At the ML-HSE level, Mn8H14N4O4 [P-1] shows a predicted band gap of 2.23 eV.
According to ML-r2SCAN+rVV10, bilayer Fe(OH)2 (remark: this method failed a lab check) has a work of separation of 0.590 J/m².
At the ML-HSE level, Mg2GeO4 [Pnma] shows a static permittivity of 7.6.
According to ML-r²SCAN, the protactinium rhenium silicide PaRe4Si10 [I4/mmm] has a bulk modulus of 215 GPa.
According to ML-r²SCAN, Ba4ThN [Cmcm] has an energy of formation of -0.35 eV/atom.
At the ML-r2SCAN with hybrid band edges level, the interface between amorphous Si0.7B0.3O1.85 and InP (remark: a learned potential made the glass; this method failed a lab check) shows an electron barrier of 4.71 eV.
According to ML-r²SCAN, amorphous Te48Bi40Al12 oxide (remark: a learned potential made the glass) has a static dielectric constant of 21.7.
According to ML-r²SCAN, La2Rh5GeB2 [P4/mbm] has a predicted band gap of 0.00 eV.
At the ML-r2SCAN+U level, MnLu2AsO8 [Cmmm] (at 300 kelvin) shows an isotopically pure lattice thermal conductivity of 10.7 W/(m K).
According to ML-HSE, C on N's site in Li4Ca2MgSi2N6 [C2/m] (remark: further charges may be stable) has a transition level above valence band (0/-1) of 1.49 eV.
At the ML-r²SCAN level, a neutral V_{O} center in calcium ruthenium oxide Ca6RuO8 [Fm-3m] (O-rich chemical potentials) shows a defect formation energy of 5.23 eV.
At the ML-r²SCAN level, the iron tantalum selenide FeTa3Se6 [P4/mmm] (remark: without LO-TO splitting) shows a top optical phonon of 274 cm-1.